{"compound": "monoclinic BiSc2AlO6", "space_group": "C2/c", "method": "ML-DFT-r2SCAN", "predicted least direct gap slope with log volume [eV]": -0.69}
{"compound": "cubic CsI", "space_group": "Fm-3m", "method": "ML-r2SCAN+rVV10", "predicted least direct gap slope with log volume [eV]": -2.40}
{"compound": "tetragonal Ag4TiSe4", "space_group": "I-42m", "method": "ML-r2SCAN+rVV10", "predicted least direct gap slope with log volume [eV]": -0.68}
{"compound": "orthorhombic RbW3Cl9", "space_group": "Fmmm", "method": "ML-r2SCAN+U", "predicted least direct gap slope with log volume [eV]": 0.82}